Surrogate-model predictions

When Ni migration by the interstitial mechanism in GaP [F-43m] (zinc-blende, charge +1) is calculated with surrogate r²SCAN, the migration barrier is 0.4 eV. When Cr hopping between interstitial positions in zinc telluride (ZnTe) [F-43m, No. 216] (zinc-blende, charge state +1) is calculated with ML-predicted r²SCAN, the migration barrier is 0.52 eV. We ran estimated HSE06 on C hopping between interstitial positions in germanium dioxide (GeO2) [P3_121, No. 152] (α-quartz, charge state 0) and found that its migration barrier is 2.3 eV. We ran estimated r²SCAN on Cl migration by the vacancy mechanism in AlN [P63mc] (wurtzite, on N's site, paired with a vacancy of N, charge -1) and found that its migration barrier is 4.83 eV. When P hopping between interstitial positions in germanium (Ge) [Fd-3m, No. 227] (diamond-cubic, charge state +1) is calculated with estimated r²SCAN, the migration barrier is 0.47 eV. When W hopping between interstitial positions in zirconia (ZrO2) [P2_1/c, No. 14] (monoclinic, charge state +1) is calculated with ML-r²SCAN, the migration barrier is 2.92 eV. When Bi hopping between interstitial positions in silicon carbide (SiC) [F-43m, No. 216] (3C, charge state +1) is calculated with ML-estimated HSE06, the migration barrier is 2.14 eV. When Ni hopping between interstitial positions in carbon (C) [Fd-3m, No. 227] (diamond-cubic, charge state +2) is calculated with ML-estimated r²SCAN, the migration barrier is 1.07 eV. We ran ML-predicted r²SCAN on Lu migration by the vacancy mechanism in ZrN [Fm-3m] (rock-salt, on Zr's site, paired with a vacancy of Zr) and found that its migration barrier is 4.2 eV. When the C–vacancy pair moving on the Ru sublattice in ruthenium (Ru) [P6_3/mmc, No. 194] (hcp) is calculated with estimated r²SCAN, the migration barrier is 1.56 eV. When the Hf–vacancy pair moving on the Cd sublattice in cadmium telluride (CdTe) [F-43m, No. 216] (zinc-blende, charge state 0) is calculated with ML-estimated r²SCAN, the migration barrier is 1.32 eV. When He hopping between interstitial positions in platinum (Pt) [Fm-3m, No. 225] (fcc) is calculated with ML-r²SCAN, the migration barrier is 0.56 eV. When Lu hopping between interstitial positions in silicon (Si) [Fd-3m, No. 227] (diamond-cubic, charge state +3) is calculated with ML-r²SCAN, the migration barrier is 1.79 eV. We ran estimated HSE06 on Zr migration by the interstitial mechanism in YF3 [Pnma] (orthorhombic, charge +2) and found that its migration barrier is 1.7 eV. We ran ML-predicted r²SCAN on the Br–vacancy pair moving on the O sublattice in silica (SiO2) [P3_221, No. 154] (α-quartz, charge state +3) and found that its migration barrier is 3.65 eV. We ran surrogate HSE06 on Au hopping between interstitial positions in lanthanum aluminate (LaAlO3) [R-3c, No. 167] (rhombohedral, charge state +2) and found that its migration barrier is 1.87 eV. We ran ML-predicted r²SCAN on Cr hopping between interstitial positions in YAG (Y3Al5O12) [Ia-3d, No. 230] (garnet, charge state +3) and found that its migration barrier is 1.2 eV. When Mg hopping between interstitial positions in hafnium oxide (HfO2) [Pca2_1, No. 29] (polar orthorhombic, charge state 0) is calculated with ML-predicted r²SCAN, the migration barrier is 1.9 eV. When S hopping between interstitial positions in calcium fluoride (CaF2) [Fm-3m, No. 225] (fluorite-type, charge state -2) is calculated with estimated r²SCAN, the migration barrier is 0.87 eV. When Te hopping between interstitial positions in gallium oxide (Ga2O3) [C2/m, No. 12] (β-phase, charge state +2) is calculated with ML-HSE06, the migration barrier is 0.86 eV. We ran surrogate r²SCAN on Ag migration by the vacancy mechanism in TaC [Fm-3m] (rock-salt, on Ta's site, paired with a vacancy of Ta) and found that its migration barrier is 4.31 eV. When Zn hopping between interstitial positions in zirconium silicate (ZrSiO4) [I4_1/amd, No. 141] (zircon-type, charge state +2) is calculated with surrogate r²SCAN, the migration barrier is 0.08 eV. We ran estimated r²SCAN on Cu migration by the interstitial mechanism in ZnS [F-43m] (zinc-blende, charge +2) and found that its migration barrier is 0.48 eV. We ran estimated r²SCAN on Mn hopping between interstitial positions in gallium antimonide (GaSb) [F-43m, No. 216] (zinc-blende, charge state +2) and found that its migration barrier is 0.59 eV. We ran ML-estimated r²SCAN on Br migration by the interstitial mechanism in La2O3 [P-3m1] (hexagonal, charge -1) and found that its migration barrier is 0.87 eV. We ran estimated r²SCAN on F hopping between interstitial positions in disilicon dinitride oxide (Si2N2O) [Cmc2_1, No. 36] (orthorhombic, charge state +1) and found that its migration barrier is 1.38 eV. We ran ML-r²SCAN on the As–vacancy pair moving on the O sublattice in titanium dioxide (TiO2) [P4_2/mnm, No. 136] (rutile, charge state +1) and found that its migration barrier is 1.8 eV. When S hopping between interstitial positions in indium phosphide (InP) [F-43m, No. 216] (zinc-blende, charge state +2) is calculated with surrogate r²SCAN, the migration barrier is 1.3 eV. When Mn hopping between interstitial positions in gallium nitride (GaN) [P6_3mc, No. 186] (wurtzite, charge state +3) is calculated with ML-predicted r²SCAN, the migration barrier is 1.33 eV. When Bi migration by the interstitial mechanism in GaAs [F-43m] (zinc-blende, charge -1) is calculated with estimated HSE06, the migration barrier is 1.02 eV. When the N–vacancy pair moving on the Si sublattice in titanium disilicide (TiSi2) [Fddd, No. 70] (C54) is calculated with ML-predicted r²SCAN, the migration barrier is 1.07 eV. When the P–vacancy pair moving on the Zn sublattice in zinc oxide (ZnO) [P6_3mc, No. 186] (wurtzite, charge state -1) is calculated with ML-estimated r²SCAN, the migration barrier is 2.1 eV.